Learned estimates of DFT results for known or invented materials (not first-principles results)

At the ML-r²SCAN level, Ra3Sc2H2O5 (I4/mmm) shows an E_f of -2.68 eV per atom.
At the ML-r2SCAN+rVV10 level, Ga2Al4O9 (P-3c1) shows an E_f of -2.96 eV per atom.
According to ML-r2SCAN+rVV10, Sr2Au3Sn5 (Cmc21) has an E_f of -0.51 eV per atom.
According to ML-r²SCAN, ScTiCo2 (P4mm) has an E_f of -0.31 eV per atom.